Machine-learning estimates, not calculations

Compound  Theory  Remark  Work of separation [J/m²]
P4/mmm FeNi(100) on P-3m1 Ta2C(10-10)  ML-predicted r²SCAN+rVV10  -  5.4
R-3 CaPtF6(01-12) on R-3m RbHoSe2(10-14)  ML-predicted r²SCAN+rVV10  -  0.7
C2/m TaAs2(10-1) on P42/mnm CrO2(100)  ML-predicted r²SCAN+rVV10  -  1.1
Zr2InN (0001) on top of tantalum nitride (10-10) [P-6m2]  ML-predicted r²SCAN+rVV10  -  4.2
SrN2O6 (100) on top of praseodymium aluminate (01-12)  ML-predicted r²SCAN+rVV10  -  1.2
TaRu (101) on top of tetragonal yttrium disilicide (001)  ML-predicted r²SCAN+rVV10  -  3.5
gold (111)/dititanium nitride (110)  ML-predicted r²SCAN+rVV10  this method has passed no lab check, and failed one on pairs that react  3.3
trinickel phosphide (110) on top of erbium arsenide (100)  ML-predicted r²SCAN+rVV10  -  1.9
tetragonal molybdenum dioxide (101) on top of KNdS2 (10-14)  ML-predicted r²SCAN+rVV10  this method failed a lab check: work of separation  1
yttrium scandate (001) on top of lanthanum scandate (100)  ML-predicted r²SCAN+rVV10  -  3
LaMg (111) on top of Bi4Se3 (0001)  ML-predicted r²SCAN+rVV10  -  2.8
titanium nitride (001)/polar orthorhombic hafnia-structured zirconia (110)  ML-predicted r²SCAN+rVV10  this method failed a lab check: a work of adhesion's change between two substrates  1.3
Gd3BiO3 (100) on top of SrN6 (011)  ML-predicted r²SCAN+rVV10  -  0.9
lead (111) on top of zirconium diboride (0001)  ML-predicted r²SCAN+rVV10  -  2.6
copper aluminum diselenide (110) on top of copper gallium sulfide (110)  ML-predicted r²SCAN+rVV10  -  1.3
Sr3Sn2O7 (100) on top of InGaN2 (100) [wurtzite (11-20)]  ML-predicted r²SCAN+rVV10  -  2.2
Fm-3m Ir2P(110) on P21/m TiS3(001)  ML-predicted r²SCAN+rVV10  this method failed a lab check: work of separation  1.2
P63/mmc MoSe2(0001) on Fm-3m K2Te(111)  ML-predicted r²SCAN+rVV10  -  0.3
copper (110) on top of strontium carbonate (101)  ML-predicted r²SCAN+rVV10  this method failed a lab check: work of separation  0.8
Pm-3m HfRu(100) on P42/mnm MgTa2O6(100)  ML-predicted r²SCAN+rVV10  this method failed a lab check: work of separation  2.4
Pnma PdGe(101) on P4/mmm FePt(101)  ML-predicted r²SCAN+rVV10  -  3.2
barium ditelluride (112) on top of magnesium germanium arsenide (110)  ML-predicted r²SCAN+rVV10  -  0.5
bcc tungsten (110) on top of cobalt(II) fluoride (110)  ML-predicted r²SCAN+rVV10  this method failed a lab check: work of separation  1.2
tantalum nitride (10-11) [P-6m2] on top of magnesium bromide (0001)  ML-predicted r²SCAN+rVV10  this method failed a lab check: work of separation  0.5